Surrogate-model predictions

| Formula | Functional | Remark | Result |
|---|---|---|---|
| TaNi2(110) with a FeSn(0001) overlayer | estimated r2SCAN+rVV10 | - | work of separation (WoS) 3.97 J m⁻² |
| HfPdSn(100) with a BiOI(001) overlayer | estimated r2SCAN+rVV10 | - | work of separation (WoS) 0.7 J m⁻² |
| Pd3Sn(100) with a Hf2S(0001) overlayer | estimated r2SCAN+rVV10 | - | work of separation (WoS) 5.07 J m⁻² |
| P63/mmc Ta2GaC(0001) on P4/nmm PbBrF(001) | estimated r2SCAN+rVV10 | this method failed a lab check: work of separation | work of separation (WoS) 1.09 J m⁻² |
| BaTiF6(10-10) with a MgPd(100) overlayer | estimated r2SCAN+rVV10 | this method failed a lab check: work of separation | work of separation (WoS) 0.79 J m⁻² |
| Rb2Se(111) with a ZrTe(10-11) overlayer | estimated r2SCAN+rVV10 | this method failed a lab check: work of separation | work of separation (WoS) 0.72 J m⁻² |
| Fm-3m Fe3Si(100) on Fm-3m Co2MnGa(110) | estimated r2SCAN+rVV10 | - | work of separation (WoS) 4.53 J m⁻² |
| CaI2(0001) with a Sb2Te(0001) overlayer | estimated r2SCAN+rVV10 | this method failed a lab check: work of separation | work of separation (WoS) 0.2 J m⁻² |
| NbIr(110) with a SrRuO3(010) overlayer | estimated r2SCAN+rVV10 | - | work of separation (WoS) 4.83 J m⁻² |
| Fm-3m GeTe(100) on P63/mmc Li3As(10-11) | estimated r2SCAN+rVV10 | - | work of separation (WoS) 0.94 J m⁻² |
| SrSb2O6(10-11) with a PtTe(0001) overlayer | estimated r2SCAN+rVV10 | this method failed a lab check: work of separation | work of separation (WoS) 0.39 J m⁻² |
| Bi2Se3(0001) with a ZrB2(0001) overlayer | estimated r2SCAN+rVV10 | this method failed a lab check: work of separation | work of separation (WoS) 2.83 J m⁻² |
| LaAsTe(001) with a SnF4(001) overlayer | estimated r2SCAN+rVV10 | - | work of separation (WoS) 0.69 J m⁻² |
| Immm V3B4(001) on P63/mmc LaSeF(10-14) | estimated r2SCAN+rVV10 | this method failed a lab check: work of separation | work of separation (WoS) 1.64 J m⁻² |
| F-43m AlAs(110) on I-42d MgSiAs2(001) | estimated r2SCAN+rVV10 | - | work of separation (WoS) 1.18 J m⁻² |
| SrPd5(0001) with a DyH2(111) overlayer | estimated r2SCAN+rVV10 | - | work of separation (WoS) 2.96 J m⁻² |
| hexagonal ZnS(10-10) [4H polytype] with an AgBr(110) overlayer | estimated r2SCAN+rVV10 | - | work of separation (WoS) 0.64 J m⁻² |
| TmAu(110) with an YB2(11-20) overlayer | estimated r2SCAN+rVV10 | - | work of separation (WoS) 2.44 J m⁻² |
| Pnnm CrB4(100) on P42/mnm MgF2(101) | estimated r2SCAN+rVV10 | this method failed a lab check: work of separation | work of separation (WoS) 1.13 J m⁻² |
| Ir(111) with a TaSi2(10-11) overlayer | estimated r2SCAN+rVV10 | - | work of separation (WoS) 4.82 J m⁻² |
| PrMg2(111) with an ErMg(111) overlayer | estimated r2SCAN+rVV10 | - | work of separation (WoS) 1.98 J m⁻² |
| CrB4(100) with a Co2Si(100) overlayer | estimated r2SCAN+rVV10 | - | work of separation (WoS) 5.37 J m⁻² |
| MgSiAs2(001) with a K2MgH4(001) overlayer | estimated r2SCAN+rVV10 | - | work of separation (WoS) 0.77 J m⁻² |
| Sb2AsS2(20-1) with a ZrTe3(10-1) overlayer | estimated r2SCAN+rVV10 | this method failed a lab check: work of separation | work of separation (WoS) 0.39 J m⁻² |
| Pt(001) on RuSi(110) (caesium chloride structure) | estimated r2SCAN+rVV10 | this method has passed no lab check, and failed one on pairs that react | interfacial cleavage energy 4.2 J m⁻² |
| GeS(100) with a BaTe2(101) overlayer | estimated r2SCAN+rVV10 | - | work of separation (WoS) 0.42 J m⁻² |
| Cu(001) in contact with calcite-type CaCO3(10−14) | estimated r2SCAN+rVV10 | this method failed a lab check: a work of adhesion's change between two substrates | interfacial cleavage energy 0.69 J m⁻² |
| P42/mnm Bi2MgO6(100) on P-31m CdAs2O6(10-10) | estimated r2SCAN+rVV10 | - | work of separation (WoS) 1.56 J m⁻² |
| SmRh(111) with a TiSi2(010) (Fddd) overlayer | estimated r2SCAN+rVV10 | - | work of separation (WoS) 3.72 J m⁻² |
| AlInN2(110) [wurtzite (10-10)] with a cubic GaN(111)A overlayer | estimated r2SCAN+rVV10 | - | work of separation (WoS) 2.59 J m⁻² |
| InAs(100) with a Sc2O2S(0001) overlayer | estimated r2SCAN+rVV10 | - | work of separation (WoS) 0.49 J m⁻² |
| K2S3(110) with a SrCuAs(0001) overlayer | estimated r2SCAN+rVV10 | - | work of separation (WoS) 1.01 J m⁻² |